Predictions of a model fitted to DFT for known or invented materials (not calculations)

When RaFe2(P2O7)F2 [Pmmn] is calculated with ML-r2SCAN+U and HSE06, the electronic contribution to the dielectric constant is 2.79.

We ran ML-r2SCAN on Nb3Pt on top of GaN(0001) and found that its interfacial energy γ is 0.96 J/m^2.

When MoS3Se13Si3W [P21/m] (at T = 300 K) is calculated with ML-r2SCAN+rVV10, the lattice thermal conductivity without isotope scattering is 1.93 W/mK.

When a neutral Nb monovacancy (V_Nb) in Nb2O9Sr4 [P63/m] (Nb-rich limit) is calculated with ML-r2SCAN, the defect formation enthalpy ΔHf is 14.07 eV.

When the KTaO3/Sr0.5Ba0.5TiO3 interface (substrate: NaTa0.25Sb0.75O3(001)) is calculated with an ML model of a dielectric-dependent hybrid with spin–orbit coupling (remark: this method failed a lab check), the Ev(KTaO3) - Ev(Ba0.5Sr0.5TiO3) is -0.59 eV.

When amorphous Te41As38Se18Sb3 is calculated with ML-r2SCAN with HSE06's shift (remark: a learned potential made the glass; this method failed a lab check), the estimated Tauc bandgap Eg is 0.83 eV.

We ran ML-r2SCAN on ordered Ba0.5Ca0.5HfAg2S4 [I222] (remark: without LO-TO splitting) and found that its highest optical phonon frequency at Γ is 358 1/cm.

We ran ML-r2SCAN+rVV10 on the Pnnm PtGe2(110)/P63/mmc Mg(0001) interface (remark: this method failed a lab check) and found that its ideal work of separation is 1.60 J/m^2.

We ran ML-r2SCAN on a neutral Fe monovacancy (V_Fe) in Er2Fe5Ni8 [Pm-3m] (Fe-rich limit) and found that its defect formation enthalpy ΔHf is 1.46 eV.

When Co3MnTe4 [Pm] is calculated with ML-r2SCAN, the estimated VBM–CBM gap is 0.00 eV.

We ran ML-PBEsol on Al4Pt2V [R-3m] and found that its bulk modulus K is 162 GPa.

We ran ML-r2SCAN on amorphous Si0.58La0.34Sr0.08O1.03N0.48 (remark: a learned potential made the glass) and found that its formation energy E_f is -2.62 eV per atom.

We ran ML-r2SCAN with HSE06 band edges on a Sc monovacancy (V_Sc) in AlGa3O20Sc3Sr8Y [R3] (in the growth limit that most favours this defect) (remark: further charges may be stable) and found that its formation energy (EF = Eg/2) is 0.93 eV.

When As4Co6La [P-6m2] is calculated with ML-r2SCAN, the G is 79 GPa.

When a substitutional K impurity at the Ba site (K_Ba) in BaSi2O5 (barium disilicate) [Pnma] is calculated with ML-r2SCAN with HSE06 band edges (remark: further charges may be stable), the acceptor ionization energy (1−/0) is 1.78 eV.

We ran ML-r2SCAN+rVV10 on amorphous ZrO2-HfO2-SiO2 (molar ratio 60:20:20) (remark: a learned potential made the glass) and found that its ΔEf is -3.52 eV per atom.

When amorphous B2O3-La2O3 (molar ratio 70:30) is calculated with ML-r2SCAN+rVV10 (remark: a learned potential made the glass), the ΔEf is -3.00 eV per atom.

We ran ML-r2SCAN on the M-erbium orthotantalate(22-1) surface (remark: 4f levels left out) and found that its valence band maximum below the vacuum level is 7.18 eV.

We ran ML-r2SCAN on titanium dissolved at low concentration in Mn (manganese metal) [I-43m] and found that its dissolution energy from the elemental solute is -0.53 eV.

We ran ML-r2SCAN on amorphous Y2O3-SiO2-Al2O3 (molar ratio 47.2:42.5:10.2) (remark: a learned potential made the glass) and found that its estimated bandgap energy with band tails included is 4.45 eV.

We ran ML-r2SCAN on AgZn on top of Ga2AsSb(110) and found that its interfacial energy γ is 0.62 J/m^2.

We ran ML-r2SCAN+rVV10 with HSE06 band edges on Os(0001) on SrO(001) (rock salt type) and found that its n-SBH is 2.77 eV.

We ran ML-HSE06 on a learned potential's paths on O migration by the vacancy mechanism in Gd2O3 [Ia-3] (charge: -2, path: the easiest) and found that its diffusion energy barrier is 0.89 eV.

We ran ML-RPBE on the AlNi4Os3Si2WZr8(100) surface [Amm2] and found that its C adsorption energy (RPBE) is 1.29 eV.